Estimates for ideal, clean interfaces

film of Be(0001) on TaSi2(11−21) by ML-r2SCAN+rVV10 (remark: this method has passed no lab check, and failed one on pairs that react) => separation work 2.71 J/m^2
bcc W(110)/rhombohedral Al6Ge5(10-11) interface by ML-r2SCAN+rVV10 (remark: this method failed a lab check: work of separation) => ideal work of separation (W_sep) 3.35 J/m^2
hexagonal Nb4AlC3(0001)/C15 ScNi2(111) interface by ML-r2SCAN+rVV10 => ideal work of separation (W_sep) 4.55 J/m^2
tetragonal YSi2(101)/tetragonal Ta2B(101) interface by ML-r2SCAN+rVV10 => ideal work of separation (W_sep) 4.16 J/m^2
rhombohedral Ni3S2(10-11)/cubic Si(100) interface by ML-r2SCAN+rVV10 (remark: this method failed a lab check: work of separation) => ideal work of separation (W_sep) 2.31 J/m^2
half-Heusler YNiSb(100)/tetragonal MgH2(100) interface by ML-r2SCAN+rVV10 => ideal work of separation (W_sep) 1.22 J/m^2
tetragonal FePt(101)/hexagonal Ti2AlC(0001) interface by ML-r2SCAN+rVV10 => ideal work of separation (W_sep) 4.76 J/m^2
C15 ZrW2(100)/cubic Ir(110) interface by ML-r2SCAN+rVV10 => ideal work of separation (W_sep) 6.5 J/m^2
413 MAX phase AlTi4N3(0001)/D03 LaMg3(100) interface by ML-r2SCAN+rVV10 => ideal work of separation (W_sep) 2.37 J/m^2
cubic HfC(100)/orthorhombic K2PtS2(001) interface by ML-r2SCAN+rVV10 (remark: this method failed a lab check: work of separation) => ideal work of separation (W_sep) 0.36 J/m^2
perovskite GdGaO3(001)/cubic SnTe(110) interface by ML-r2SCAN+rVV10 => ideal work of separation (W_sep) 0.52 J/m^2
hexagonal Co(10-10)/cubic AgBr(111) interface by ML-r2SCAN+rVV10 (remark: this method failed a lab check: work of separation) => ideal work of separation (W_sep) 1.26 J/m^2
Chevrel-phase Mo3Te4(01-12)/hexagonal NiAs(10-10) interface by ML-r2SCAN+rVV10 => ideal work of separation (W_sep) 0.77 J/m^2
rutile IrO2(110)/hexagonal BaNiO3(10-10) interface by ML-r2SCAN+rVV10 (remark: this method failed a lab check: work of separation) => ideal work of separation (W_sep) 0.71 J/m^2
1:2 ordered perovskite Ba3MgNb2O9(0001)/orthorhombic Ag2SO4(001) interface by ML-r2SCAN+rVV10 => ideal work of separation (W_sep) 1.05 J/m^2
hexagonal WC(10-11)/cubic GaAs(110) interface by ML-r2SCAN+rVV10 (remark: this method failed a lab check: work of separation) => ideal work of separation (W_sep) 2.26 J/m^2
orthorhombic ScGe(001)/cubic Fe(110) interface by ML-r2SCAN+rVV10 => ideal work of separation (W_sep) 2.98 J/m^2
trigonal Nd2O2Se(0001)/trigonal Mg4Ta2O9(0001) interface by ML-r2SCAN+rVV10 => ideal work of separation (W_sep) 1.03 J/m^2
cubic Cs2PbCl6(111)/cubic PbS(111) interface by ML-r2SCAN+rVV10 => ideal work of separation (W_sep) 0.44 J/m^2
film of Na(110) on VSi2(11−21) by ML-r2SCAN+rVV10 (remark: this method has passed no lab check, and failed one on pairs that react) => separation work 1.07 J/m^2
Pt(111) on NaTaO3(010) (orthorhombic perovskite structure) by ML-r2SCAN+rVV10 (remark: this method failed a lab check: a work of adhesion's change between two substrates) => separation work 0.87 J/m^2
orthorhombic Ag3Sn(100)/trigonal ZrSe2(0001) interface by ML-r2SCAN+rVV10 (remark: this method failed a lab check: work of separation) => ideal work of separation (W_sep) 0.58 J/m^2
hexagonal Zr5Si3(10-10)/orthorhombic Pd3B(001) interface by ML-r2SCAN+rVV10 => ideal work of separation (W_sep) 4.19 J/m^2
C2/c LaNbO4(010) on C2/c SrAl4O7(110) by ML-r2SCAN+rVV10 => ideal work of separation (W_sep) 1.42 J/m^2
Fm-3m K2S(110) on Fm-3m Cs2ZrCl6(110) by ML-r2SCAN+rVV10 => ideal work of separation (W_sep) 0.23 J/m^2
tetragonal Zr2Ni(110)/cubic AuZn(111) interface by ML-r2SCAN+rVV10 => ideal work of separation (W_sep) 3.53 J/m^2
hexagonal Ti(10-11)/tetragonal TaAs(101) interface by ML-r2SCAN+rVV10 => ideal work of separation (W_sep) 4.32 J/m^2
hexagonal Ta4AlC3(0001)/rhombohedral KErTe2(10-14) interface by ML-r2SCAN+rVV10 (remark: this method failed a lab check: work of separation) => ideal work of separation (W_sep) 1.53 J/m^2
perovskite GdScO3(100)/fluorite CaF2(110) interface by ML-r2SCAN+rVV10 => ideal work of separation (W_sep) 1.31 J/m^2
film of Pd(001) on RhSi(001) by ML-r2SCAN+rVV10 (remark: this method has passed no lab check, and failed one on pairs that react) => separation work 3.54 J/m^2
cubic YbHg(100)/orthorhombic MgTe2O5(001) interface by ML-r2SCAN+rVV10 (remark: this method failed a lab check: work of separation) => ideal work of separation (W_sep) 3.37 J/m^2
film of Os(0001) on NbB(111) by ML-r2SCAN+rVV10 (remark: this method has passed no lab check, and failed one on pairs that react) => separation work 5.34 J/m^2